Properties predicted by machine learning for known or invented materials

We ran ML-r2SCAN+rVV10 with HSE06 band edges on R-3c IrF3(0001) on P63/mmc WSe2(0001) and found that its E_v(IrF3) - E_v(WSe2) is -0.42 eV.